Task: estimate the ML-r2SCAN+U result for MgVP2O7 (space group P-1).
Answer: K0 102 GPa

Task: estimate the ML-r2SCAN+rVV10 with HSE06 band edges result for the perovskite YScO₃ (001)/tetragonal BaSrTi₂O₆ (100) [perovskite (110)] interface.
Answer: valence band offset ΔEv (positive if lower in BaSrTi₂O₆) 0.08 eV

Q: What does ML-r2SCAN+rVV10 give for GaSeBr (space group Pca21)?
A: The conduction-band effective mass is 0.35 m₀.

Task: estimate the ML-r2SCAN+rVV10 result for F-43m GaN(110) on P42/mnm CoF2(100), fit 2 (remark: this method failed a lab check).
Answer: interface separation energy 1.87 J/m2

Q: What does ML-r2SCAN+rVV10 give for bilayer CsHg5Cl11 (remark: this method failed a lab check)?
A: The separation work is 0.375 J/m2.

Q: What does ML-r2SCAN+U+rVV10 give for a neutral missing O atom in orthorhombic C₃H₉F₆N₃O₂Co₂ (space group No. 17) (under oxygen-rich conditions)?
A: The energy of formation is 3.52 eV.

Task: estimate the ML-r2SCAN+rVV10 with HSE06 band edges result for Cu (001) deposited on quartz-type SiO₂ (0001).
Answer: Ec − EF at the interface 2.31 eV

Task: estimate the ML-r2SCAN result for tetragonal Hf₄CoAu (space group No. 123).
Answer: modulus of rigidity 63 GPa

Task: estimate the ML-r2SCAN result for hexagonal AlMgZn₄ (space group No. 191).
Answer: plasma energy ħω_p 8.26 eV

Q: What does ML-r2SCAN with hybrid band edges give for the 1L WS₂/Y₀.₈Al₀.₂O₁.₅ interface (remark: a learned potential made the glass; this method failed a lab check)?
A: The conduction band offset ΔEc (positive if lower in WS₂) is 3.11 eV.

Task: estimate the ML-r2SCAN with HSE06 band edges result for the PtSi–diamond (110) interface (remark: this method failed a lab check).
Answer: Ec − EF at the interface 4.41 eV

Q: What does ML-HSE06 with spin-orbit coupling give for rhombohedral Y₈GeAs₃Te₃ (space group No. 166)?
A: The estimated energy band gap is 0.00 eV.

Q: What does ML-r2SCAN+rVV10 with HSE06 band edges give for P63/mmc Zr(10-10) on P-1 HfZrO4(101) [baddeleyite (-101)] (remark: this method failed a lab check)?
A: The Ec − EF at the interface is 0.87 eV.

Q: What does an ML model of the study of adsorption in HSE06+D4 (starting from r2SCAN's structures) give for the (1 1 0) surface plane of monoclinic SrMgSi₂O₆ (space group No. 15)?
A: The energy of adsorption of NH₃ from the D4-corrected HSE06 hybrid functional is -1.18 eV.

Task: estimate the ML-r2SCAN+rVV10 result for hexagonal Ho₂CTe (space group No. 194) (remark: 4f levels left out).
Answer: estimated energy band gap 0.00 eV

Q: What does an ML model of a learned potential give for amorphous Sr42Si40Al18 oxide?
A: The density is 3.43 g/cm³.

Task: estimate the ML-r2SCAN result for the MoPt₂Si₃–3C-SiC (110) interface.
Answer: interfacial energy 1.71 J/m2

Q: What does ML-r2SCAN give for the (0001) surface plane of hexagonal Al₂GaFe₆Au (space group No. 194)?
A: The surface energy σ is 1.71 J/m2.

Task: estimate the ML-DD-RSH-CAM result for In-site Sn in monoclinic ordered AgInSe₁.₅S₀.₅ (space group No. 5) (remark: further charges may be stable).
Answer: (0/+) defect level above the top of the valence band 1.49 eV

Q: What does ML-HSE06 give for a missing Ga atom in orthorhombic Mg₁₆Be₈Ga₁₅I₃N₃₀ (space group No. 74) (remark: further charges may be stable)?
A: The (0/+) defect level above the top of the valence band is 1.16 eV.

Task: estimate the ML-r2SCAN result for the Sc–c-BN (001) interface.
Answer: interfacial energy 0.18 J/m2

Q: What does ML-HSE06 with spin–orbit coupling give for the GaPSb (43.75% Sb)/In₀.₆₂₅Ga₀.₃₇₅As₀.₁₈₇₅P₀.₈₁₂₅ heterojunction, pseudomorphic on Si₀.₂₅Ge₀.₇₅(001) (remark: this method failed a lab check)?
A: The valence band offset ΔEv (positive if lower in In₀.₆₂₅Ga₀.₃₇₅As₀.₁₈₇₅P₀.₈₁₂₅) is 0.59 eV.

Task: estimate the ML model of a learned potential result for non-crystalline Te-As-Ga-Sb-Se (15 at.% As, 15 at.% Ga, 12 at.% Sb and 5 at.% Se, balance Te).
Answer: density 5.45 g/cm³

Task: estimate the ML-r2SCAN+rVV10 result for a neutral missing Zn atom in cubic Tb₄Rh₇Zn₆ (space group No. 229) (under zinc-rich conditions).
Answer: energy of formation 2.02 eV